Q: What does ML-DFT (r2SCAN) give for Cu6Zn8Ge in I4/mmm?
A: The incompressibility K is 118 GPa.

Task: estimate the ML-DFT (r2SCAN) result for Nd₄RhNiCu₂ in #10.
Answer: incompressibility K 62 GPa

Task: estimate the ML-r²SCAN+rVV10 result for SrCuPS₄ in #82.
Answer: incompressibility K 29 GPa

Q: What does ML-DFT (r2SCAN) give for Sr₈RhPtAu₂ in #10?
A: The incompressibility K is 26 GPa.

Task: estimate the ML-DFT (r2SCAN) result for YCoNiP₂ in #119.
Answer: incompressibility K 151 GPa

Task: estimate the ML-DFT (r2SCAN) result for CuCaIn₄O₈ in #160.
Answer: incompressibility K 139 GPa

Q: What does ML-DFT (r2SCAN) give for ErMoO4F in P21/c?
A: The incompressibility K is 97 GPa.

Q: What does ML-r²SCAN+rVV10 give for C₉H₁₄BrCl₃ in #4?
A: The incompressibility K is 10 GPa.

Task: estimate the ML-DFT (r2SCAN) result for Ta₃Al₂ in #136.
Answer: incompressibility K 183 GPa

Task: estimate the ML-DFT (r2SCAN) result for Nb₁₂CoSn₃ in #47.
Answer: incompressibility K 171 GPa

Q: What does ML-DFT (r2SCAN) give for Ba₃CaNb₃Au₈O₂ in #139?
A: The incompressibility K is 82 GPa.

Q: What does ML-DFT (r2SCAN) give for CuMg₂Au₄Zn in #166?
A: The incompressibility K is 117 GPa.